compound; symmetry; system; functional; remark; result
AlSm3C; Pm-3m; -; ML-r²SCAN; -; bulk modulus 73 GPa
amorphous hafnium aluminum zirconium oxide (Al/(Hf+Al+Zr) = 0.22, Zr/(Hf+Al+Zr) = 0.05); -; -; ML-r2SCAN+rVV10; a learned potential made the glass; density 8.24 g/cm³
CaTl2O9P2; Pnma; -; ML-r2SCAN+U; -; shear modulus 33.2 GPa
CuGa7As6Te2; P-4m2; O on As's site; ML-HSE06; further charges may be stable; transition level above valence band (0/-1) 0.60 eV
ZnO(0001) contacted by OsO2; -; -; ML-r2SCAN with HSE06 band edges; this method failed a lab check; electron barrier 0.98 eV
Al3Rh2Sr; P6/mmm; -; ML-r²SCAN; -; plasma frequency 4.43 eV
PbTiO3/Sr0.5Pb0.5TiO3, pseudomorphic on PrScO3(001); -; -; an ML model of a dielectric-dependent hybrid + SOC; this method failed a lab check; electron barrier from the first layer into the second 0.11 eV
Pt2PdSi6 (31-1) surface; C2/m; -; an ML model of the study of adsorption in HSE06+D4 (starting from r2SCAN's structures); -; adsorption energy of H by HSE06+D4 -0.73 eV
Cs11Sb8Te6As2; Pc; -; ML-r2SCAN+rVV10; -; energy of formation -0.77 eV/atom
diamond(100) contacted by V3Ir; -; -; ML-r2SCAN with HSE06 band edges; this method failed a lab check; electron barrier 3.89 eV
Ta2NO7; Pm; (100) surface; ML-r²SCAN; -; surface energy 0.45 J/m2
Na2Si3O7 (100) surface; C2/c; -; ML-r²SCAN; -; ionization energy 5.69 eV
MnLi2Cl6; R-3; -; ML-r2SCAN+rVV10; -; shear modulus 12.8 GPa
amorphous SrZrO3 on monolayer WS2; -; -; ML-r2SCAN with hybrid band edges; "a learned potential made the glass; this method failed a lab check"; electron barrier 3.16 eV
a-HfTeSiON (21.8 at.% Hf, 11.7 at.% Te, 2.9 at.% Si, 45.2 at.% O and 18.4 at.% N); -; -; ML-r2SCAN+rVV10; a learned potential made the glass; formation energy -2.42 eV/atom
NiTi3N; Cmcm; -; ML-r²SCAN; -; energy of formation -1.06 eV/atom
β-Ga2O3(100) contacted by TaNi2; -; -; ML-r2SCAN with HSE06 band edges; this method failed a lab check; electron barrier 0.35 eV
CsTmS2; P63/mmc; S migration by the vacancy mechanism, charge: -2, path: the easiest; ML-r2SCAN+rVV10 on a learned potential's paths; -; migration barrier 1.33 eV
Pd3Ta2Se8; Pbam; Pm on the Pd site (Pm_Pd), in the growth that favours it most; ML-r2SCAN with HSE06 band edges; further charges may be stable; formation energy with Fermi level in mid gap 1.83 eV
Pb6SiO8; P31c; -; ML-r²SCAN; -; mean electron mass 0.55 m_e
amorphous Co10In12Te78; -; -; ML-r2SCAN+rVV10; a learned potential made the glass; Young's modulus 23.3 GPa
Na3P; P63/mmc; -; ML-r²SCAN; without LO-TO splitting; top optical phonon 255 cm-1
Fe20Hf3B6; Fm-3m; (111) surface; ML-RPBE; -; adsorption energy of O by RPBE -1.59 eV
In5Sr3 (110) surface; Cmcm; -; ML-RPBE; -; adsorption energy of OH by RPBE -1.38 eV